Ho3PtAg2 (P4/mmm) | ML-r²SCAN | minimum Drude plasma frequency over polarization directions 4.4 eV
rhombohedral MgNb2MoB4 (No. 155) | ML-r²SCAN | hyperbolic bandwidth 0.00 eV
KLi6B2SbO9 (P21), at 300 K | ML-r²SCAN | median mean free path of heat-carrying phonons 26 nm
tetragonal K2BaGeO7 (No. 123) | ML-HSE | estimated minimum direct band gap 4.3 eV
hexagonal Rb3Fe2F9 (No. 194) | ML-r2SCAN+U | phonon free energy Fph(200 K) 21 meV atom⁻¹
tetragonal ZnP2 (No. 96), T/K = 300 | ML-r²SCAN | phononic thermal diffusivity 11 mm²/s
monoclinic CrMo4 (No. 12) | ML-r²SCAN | ε2 at 1.5 eV excluding the intraband (Drude) term 36
Sr3CaO4 (Pm-3m) | ML-HSE06, of the electrons alone, at long wavelengths | double refraction 0.00